Surrogate-model predictions

1. R-3m Ti8C5(0001) on Fm-3m LaSe(100): surrogate r2SCAN+rVV10 work of separation 2.04 J/m²
2. gallium nitride (10-10) [P6_3mc] on distrontium germanide (001) [Pnma]: surrogate r2SCAN+rVV10 work of separation 1.43 J/m²
3. R32 Ni3Se2(10-11) on Pm-3m BaZrO3(100): surrogate r2SCAN+rVV10 (remark: this method failed a lab check: work of separation) work of separation 0.95 J/m²
4. scandium monosilicide (001) [Cmcm] on thorium oxysulfide (001) [P4/nmm]: surrogate r2SCAN+rVV10 (remark: this method failed a lab check: work of separation) work of separation 0.84 J/m²
5. sodium(110)/CrB-type vanadium monoboride (111) interface: surrogate r2SCAN+rVV10 (remark: this method has passed no lab check, and failed one on pairs that react) work of separation 1.34 J/m²
6. cesium tellurium chloride (110) [Fm-3m] on scandium fluoride (110) [Pm-3m]: surrogate r2SCAN+rVV10 work of separation 0.3 J/m²
7. SrSn2As2(0001) [R-3m] on strontium oxide (100) [Fm-3m]: surrogate r2SCAN+rVV10 (remark: this method failed a lab check: work of separation) work of separation 0.41 J/m²
8. silver(111) [Fm-3m] on zirconium trisulfide (001) [P2_1/m]: surrogate r2SCAN+rVV10 (remark: this method failed a lab check: work of separation) work of separation 0.71 J/m²
9. P6/mmm NbAu2(10-10) on Pna21 ZnCl2(100): surrogate r2SCAN+rVV10 (remark: this method failed a lab check: work of separation) work of separation 1.71 J/m²
10. potassium(110)/berlinite-type gallium phosphate (01−12) interface: surrogate r2SCAN+rVV10 (remark: this method failed a lab check: a work of adhesion's change between two substrates) work of separation 1.57 J/m²
11. strontium(0001) [P6_3/mmc] on tantalum monoboride (001) [Cmcm]: surrogate r2SCAN+rVV10 work of separation 1.96 J/m²
12. Pn-3m Cu2O(111) on F-43m CuCl(110): surrogate r2SCAN+rVV10 work of separation 0.89 J/m²
13. ruthenium dioxide (100) [P4_2/mnm] on TaNi3(010) [Pmmn]: surrogate r2SCAN+rVV10 work of separation 4.08 J/m²
14. C2/m CuAl(11-2) on Fm-3m BaF2(110): surrogate r2SCAN+rVV10 (remark: this method failed a lab check: work of separation) work of separation 0.87 J/m²
15. I41/amd Mg2NF(101) on P63/mmc MnTe(0001): surrogate r2SCAN+rVV10 work of separation 0.47 J/m²
16. aluminum(100) [Fm-3m] on zinc telluride (110) [F-43m]: surrogate r2SCAN+rVV10 (remark: this method failed a lab check: work of separation) work of separation 0.54 J/m²